A scandium substitutional on aluminum in cubic ordered Al0.75Ga0.25As (#215) was studied in ML-r²SCAN+rVV10 with HSE06 band edges (remark: further charges may be stable), where its E(0/+1) - E_VBM equals 0.0 eV. orthorhombic NaF (#63) was studied in ML-HSE06, where its predicted E_gap equals 8.5 eV.